A fitted model's guesses for possibly hypothetical materials (not calculations):

According to ML-r2SCAN meta-GGA, Sr3Pd7Ga2 in #166 has a lowest plasmon of 8.9 eV.